Machine-learning estimates for possibly hypothetical materials (not simulated directly):

| Formula | Space group | System | Theory | Remark | Transition level above valence band (+1/0) [eV] |
|---|---|---|---|---|---|
| Ca11Al14O32 (calcium aluminum oxide) | C2 | O_i | ML-hybrid DFT (HSE06) | further charges may be stable | 0.5 |
| Ra-Sn compound Ra2Sn | Fm-3m | Se_Ra | ML-r²SCAN with HSE06 band edges | further charges may be stable | 0.1 |
| ordered ZnSe0.75S0.25 | P-43m | Y_Zn | ML-hybrid DFT (HSE06) | further charges may be stable | 2.6 |
| SbScO3 | C2/c | Zr_Sc | ML-r²SCAN with HSE06 band edges | further charges may be stable | 3.1 |
| Mg2AlO2N | Cmc21 | N on O's site | ML-r²SCAN with HSE06 band edges | further charges may be stable | 0.6 |
| gallium mononitride (GaN) | F-43m | Si_Ga | ML-hybrid DFT (HSE06) | further charges may be stable | 3.0 |
| CuGeAsS | R3m | Mg on Cu's site | ML-r²SCAN with HSE06 band edges | further charges may be stable | 0.4 |
| RaGa2GeS6 | P1 | Ga_Ge | ML-hybrid DFT (HSE06) | further charges may be stable | 0.5 |
| Rb2SiS3 | P-1 | interstitial Si | ML-r²SCAN+rVV10 with HSE06 band edges | further charges may be stable | 1.8 |
| MgZn7Se8 | F-43m | Zn on Se's site | ML-r²SCAN with HSE06 band edges | further charges may be stable | 1.6 |
| SrAlIO6 | P312 | I_i | ML-r²SCAN with HSE06 band edges | further charges may be stable | 3.0 |
| yttrium oxide (Y2O3) | Pnma, #62 | Y-site Mn | ML-hybrid DFT (HSE06) | further charges may be stable | 1.4 |
| sulvanite-type copper vanadium selenide | - | Br_Se | ML-hybrid DFT (HSE06) | further charges may be stable | 0.3 |
| Ba3Si2As4 | C2/c | Se_As | ML-DD-RSH-CAM | further charges may be stable | 1.4 |
| ordered Cd0.5Zn0.5O | Pna21 | H_i | ML-hybrid DFT (HSE06) | further charges may be stable | 1.6 |
| Cs4TeO5 | I4 | F_Te | ML-hybrid DFT (HSE06) | further charges may be stable | 1.1 |
| BaIn2Se4 | Fddd | Sn on In's site | ML-DD-RSH-CAM | further charges may be stable | 2.4 |
| Sb2Te2Se | R-3m | interstitial H | ML-r²SCAN+rVV10 with HSE06 band edges | further charges may be stable | 0.3 |
| scandium orthovanadate (ScVO4) | I41/amd | Cl_O | ML-r²SCAN with HSE06 band edges | further charges may be stable | 3.1 |
| distrontium silicide (Sr2Si) | Pnma | Li_i | ML-r²SCAN with HSE06 band edges | further charges may be stable | 0.8 |
| silver aluminium diselenide (AgAlSe2) | Pna21 | As_Se | ML-hybrid DFT (HSE06) | further charges may be stable | 0.2 |
| ordered Al0.5In0.25Ga0.25N | P21 | Sn_In | ML-r²SCAN with HSE06 band edges | further charges may be stable | 3.3 |
| MgV2Se3 (magnesium vanadium selenide) | P63/mcm | Se_Mg | ML-hybrid DFT (HSE06) | further charges may be stable | 0.4 |
| Ba2La4Gd3Au9O26 | C2/c | Au_i | ML-hybrid DFT (HSE06) | further charges may be stable | 2.2 |
| HgCd2Te3 | Cc | interstitial Te | ML-hybrid DFT (HSE06) | further charges may be stable | 0.3 |
| Sr2(NO3)(OAg)3 | P-62m | Pd_Sr | ML-hybrid DFT (HSE06) | further charges may be stable | 0.3 |
| beta-tellurium(VI) oxide | - | Li_i | ML-hybrid DFT (HSE06) | further charges may be stable | 3.0 |
| Sr2MgWO6 | P21/c | Pt on Mg's site | ML-hybrid DFT (HSE06) | further charges may be stable | 3.3 |
| zinc indate (ZnIn2O4) | P21/c | v_In | ML-r²SCAN with HSE06 band edges | further charges may be stable | 0.9 |
| antimony orthophosphate (SbPO4) | P21/m | S_O | ML-r²SCAN+rVV10 with HSE06 band edges | further charges may be stable | 1.0 |
| monoclinic Li3Sc2(PO4)3 | - | P_i | ML-r²SCAN with HSE06 band edges | further charges may be stable | 4.6 |
| Zn2TaN3 | Cmc21 | Ta on Zn's site | ML-DD-RSH-CAM | further charges may be stable | 3.4 |